Approximate values from a learned model for possibly hypothetical materials (not simulated directly)

ZrB<sub>2</sub> (11-20) (P6/mmm) on top of RuAs<sub>2</sub> (101) (Pnnm); ML-r2SCAN+rVV10 with HSE06 band edges (remark: this method failed a lab check); Φ<sub>Bn</sub>: 0.4 eV
TaB<sub>2</sub> (0001) (P6/mmm) on top of Fe<sub>2</sub>O<sub>3</sub> (01-12) (R-3c); ML-r2SCAN+rVV10 with HSE06 band edges (remark: this method failed a lab check); Φ<sub>Bn</sub>: 1.0 eV
Pm-3m LaPd3(111) on Cmc21 Zn2PN3(100); ML-r2SCAN+rVV10 with HSE06 band edges (remark: this method failed a lab check); Φ<sub>Bn</sub>: 2.3 eV
W (100) (Pm-3n) on top of Sr<sub>4</sub>As<sub>2</sub>O (001) (I4/mmm); ML-r2SCAN+rVV10 with HSE06 band edges (remark: this method failed a lab check); Φ<sub>Bn</sub>: 0.3 eV
Nb<sub>5</sub>N<sub>6</sub> (0001) (P6<sub>3</sub>/mcm) on top of ZnS (0001)A (P6<sub>3</sub>mc) [4H polytype]; ML-r2SCAN+rVV10 with HSE06 band edges (remark: this method failed a lab check); Φ<sub>Bn</sub>: 1.1 eV
P4/mmm FePd(100) on Pnma CaSnO3(100); ML-r2SCAN+rVV10 with HSE06 band edges (remark: this method failed a lab check); Φ<sub>Bn</sub>: 0.4 eV
Mo (100) (Im-3m) on top of BaCu<sub>2</sub>S<sub>2</sub> (100) (Pnma), coincidence cell 2; ML-r2SCAN+rVV10 with HSE06 band edges (remark: this method failed a lab check); Φ<sub>Bn</sub>: 0.9 eV
LaGa<sub>2</sub> (10-12) (P6/mmm) on top of MoO<sub>3</sub> (100) (Pnma); ML-r2SCAN+rVV10 with HSE06 band edges (remark: this method failed a lab check); Φ<sub>Bn</sub>: 0.1 eV
PdCoO<sub>2</sub> (01-12) (R-3m) on top of MoSe<sub>2</sub> (0001) (P6<sub>3</sub>/mmc); ML-r2SCAN+rVV10 with HSE06 band edges (remark: this method failed a lab check); Φ<sub>Bn</sub>: 0.6 eV
Sc<sub>3</sub>InN (110) (Pm-3m) on top of BaMg<sub>2</sub>Bi<sub>2</sub> (0001) (P-3m1); ML-r2SCAN+rVV10 with HSE06 band edges (remark: this method failed a lab check); Φ<sub>Bn</sub>: 0.2 eV
I4/mmm Gd2BiO2(001) on Fm-3m Ar(111), fit 2; ML-r2SCAN+rVV10 with HSE06 band edges (remark: this method failed a lab check; 4f levels left out); Φ<sub>Bn</sub>: 3.3 eV
Cu (111) (Fm-3m) on top of CaAl<sub>4</sub>O<sub>7</sub> (100) (C2/c); ML-r2SCAN+rVV10 with HSE06 band edges (remark: this method failed a lab check); Φ<sub>Bn</sub>: 2.3 eV
Ir (100) (Fm-3m) on top of Cu<sub>2</sub>ZnSnS<sub>4</sub> (100) (I-4); ML-r2SCAN+rVV10 with HSE06 band edges (remark: this method failed a lab check); Φ<sub>Bn</sub>: 0.7 eV
YGe<sub>3</sub> (001) (Cmcm) on top of GaN (10-10) (P6<sub>3</sub>mc), coincidence cell 2; ML-r2SCAN+rVV10 with HSE06 band edges (remark: this method failed a lab check); Φ<sub>Bn</sub>: 1.0 eV
Ru<sub>7</sub>B<sub>3</sub> (0001) (P6<sub>3</sub>mc) on top of HfO<sub>2</sub> (10-1) (P2<sub>1</sub>/c); ML-r2SCAN+rVV10 with HSE06 band edges (remark: this method failed a lab check); Φ<sub>Bn</sub>: 2.2 eV
Mo<sub>3</sub>Te<sub>4</sub> (10-11) (R-3) on top of Sr<sub>2</sub>NI (0001) (R-3m); ML-r2SCAN+rVV10 with HSE06 band edges (remark: this method failed a lab check); Φ<sub>Bn</sub>: 1.5 eV
Ta<sub>2</sub>Si (101) (I4/mcm) on top of BeTe (110) (F-43m); ML-r2SCAN+rVV10 with HSE06 band edges (remark: this method failed a lab check); Φ<sub>Bn</sub>: 1.3 eV
Rh (110) (Fm-3m) on top of Bi<sub>2</sub>In<sub>4</sub>S<sub>9</sub> (100) (P2<sub>1</sub>/m); ML-r2SCAN+rVV10 with HSE06 band edges (remark: this method failed a lab check); Φ<sub>Bn</sub>: 0.4 eV
Co<sub>2</sub>MnSi (110) (Fm-3m) on top of CaTe (100) (Fm-3m); ML-r2SCAN+rVV10 with HSE06 band edges (remark: this method failed a lab check); Φ<sub>Bn</sub>: 0.5 eV
MoP (0001) (P-6m2) on top of AgLaOS (001) (P4/nmm); ML-r2SCAN+rVV10 with HSE06 band edges (remark: this method failed a lab check); Φ<sub>Bn</sub>: 0.7 eV
HfRu (110) (Pm-3m) on top of CuAlSe<sub>2</sub> (103) (I-42d); ML-r2SCAN+rVV10 with HSE06 band edges (remark: this method failed a lab check); Φ<sub>Bn</sub>: 1.1 eV
Fm-3m Al(110) on Fm-3m ScN(100), fit 2; ML-r2SCAN+rVV10 with HSE06 band edges (remark: this method failed a lab check); Φ<sub>Bn</sub>: -0.1 eV
PdAs<sub>2</sub> (100) (Pa-3) on top of Bi<sub>4</sub>Ge<sub>3</sub>O<sub>12</sub> (110) (I-43d); ML-r2SCAN+rVV10 with HSE06 band edges (remark: this method failed a lab check); Φ<sub>Bn</sub>: 2.0 eV
Hf<sub>2</sub>Si (101) (I4/mcm) on top of MgWO<sub>4</sub> (010) (P2/c); ML-r2SCAN+rVV10 with HSE06 band edges (remark: this method failed a lab check); Φ<sub>Bn</sub>: 0.4 eV